Learned estimates of DFT results (not first-principles results):

At the ML-r2SCAN level, As4P3S2 [Pm] shows a compression modulus of 17.8 GPa.
According to ML-r2SCAN, TaMo2N3 [C2/m] has a compression modulus of 338 GPa.
At the ML-r2SCAN level, Pd4Ag3Ge2 [C2/m] shows a compression modulus of 133 GPa.
At the ML-r2SCAN level, WGaGeSi [I4/mmm] shows a compression modulus of 157 GPa.